These calculated values have been blurred a little, so none is exact

Formula & Symmetry & System & Theory & Remark & Result \\
\hline
bixbyite diindium trioxide & Ia$\bar{3}$ & vacancy–zinc complex (V$_\text{In}$–Zn$_\text{In}$) & approximate HSE06 & Zn_In–v_In(-4) may not be converged & charge-state transition level (−/4−) under the CBM 0.11 eV \\
zinc-blende GaP & F-43m & S on P's site next to Te on P's site & approximate HSE06 & the host may rearrange around S_P–Te_P(0) & charge-state transition level (2+/0) under the CBM 0.24 eV \\
MgO & Fm-3m & Mg vacancy & approximate HSE06 & - & charge-state transition level (−/2−) under the CBM 5.84 eV \\
rhombohedral perovskite lanthanum aluminium oxide & - & magnesium–fluorine complex (Mg$_\text{Al}$–F$_\text{O}$) & approximate HSE06 & - & charge-state transition level (2+/+) under the CBM 4.91 eV \\